Values estimated by a neural network for known or invented materials:

[ML-r²SCAN+rVV10] RbVCl₆ in C2/c (remark: without LO-TO splitting): top optical phonon = 376 cm⁻¹
[ML-r²SCAN+U] Ca3Fe2Ti2CO12 in I41/acd (remark: without LO-TO splitting): top optical phonon = 1351 cm⁻¹
[ML-r2SCAN] Sc₄InAl in P6̄m2 (remark: without LO-TO splitting): top optical phonon = 282 cm⁻¹
[ML-r2SCAN] CoTi4O8 in C2/m (remark: without LO-TO splitting): top optical phonon = 695 cm⁻¹
[ML-r2SCAN] K4Rb2Mn9Te12 in P63/m (remark: without LO-TO splitting): top optical phonon = 236 cm⁻¹
[ML-r2SCAN] LiNbS₃ in R3̄ (remark: without LO-TO splitting): top optical phonon = 402 cm⁻¹
[ML-r2SCAN] BiGa₂RuO₈ in Cmmm (remark: without LO-TO splitting): top optical phonon = 768 cm⁻¹
[ML-r²SCAN+U] Lu₂VIrW₂O₁₂ in R32 (remark: without LO-TO splitting): top optical phonon = 854 cm⁻¹
[ML-r²SCAN+rVV10] Cd₄Bi₂S in I4̄2d (remark: without LO-TO splitting): top optical phonon = 227 cm⁻¹
[ML-r2SCAN] NaCaTiTaO₆ in P2₁ (remark: without LO-TO splitting): top optical phonon = 907 cm⁻¹
[ML-r2SCAN] Ba₉Ru₃Cl₂O₁₅ in P1 (remark: without LO-TO splitting): top optical phonon = 716 cm⁻¹
[ML-r²SCAN+U] SrCaMgWO₆ in Pc (remark: without LO-TO splitting): top optical phonon = 844 cm⁻¹
[ML-r2SCAN] Mg₃HfZr₂N₆ in C2/m (remark: without LO-TO splitting): top optical phonon = 664 cm⁻¹
[ML-r²SCAN+rVV10] CdHg₂Te₃ in Cmc2₁ (remark: without LO-TO splitting): top optical phonon = 154 cm⁻¹
[ML-r²SCAN+rVV10] Cd5S4Se in R3m (remark: without LO-TO splitting): top optical phonon = 298 cm⁻¹
[ML-r²SCAN+rVV10] Zn3CdTe4 in Pmn21 (remark: without LO-TO splitting): top optical phonon = 189 cm⁻¹
[ML-r²SCAN+rVV10] MgCdTe₂ in Pna2₁ (remark: without LO-TO splitting): top optical phonon = 257 cm⁻¹
[ML-r²SCANh] Ti3Ni4Ge3O16 in P21 (remark: without LO-TO splitting): top optical phonon = 847 cm⁻¹
[ML-r2SCAN] Y₅Nb₂O₁₂ in C2/m (remark: without LO-TO splitting): top optical phonon = 755 cm⁻¹
[ML-r²SCAN+rVV10] In₂Te₅ (diindium pentatelluride) in I4/m (remark: without LO-TO splitting): top optical phonon = 197 cm⁻¹
[ML-r2SCAN] Li₂HfO₃ (lithium hafnate) in C2/c (remark: without LO-TO splitting): top optical phonon = 721 cm⁻¹
[ML-r2SCAN] BeBHfN₃ in Cc (remark: without LO-TO splitting): top optical phonon = 1142 cm⁻¹
[ML-r²SCAN+rVV10] CsIn₅S₈ in C2/m (remark: without LO-TO splitting): top optical phonon = 353 cm⁻¹
[ML-r2SCAN] Ac₂ONF in P3m1 (remark: without LO-TO splitting): top optical phonon = 453 cm⁻¹